Approximate values from a learned model for materials that may not exist (not simulated directly).

## CuInTeS (space group #9)
ML-r²SCAN+rVV10 results
estimated change in the smallest direct energy gap per unit volumetric strain: -3.16 eV